{"compound": "melt-quenched amorphous Ge0.38Al0.32B0.3O1.69", "method": "ML-r²SCAN with HSE06's shift", "remark": "a learned potential made the glass; this method failed a lab check", "predicted optical band gap (Tauc) [eV]": 5.06}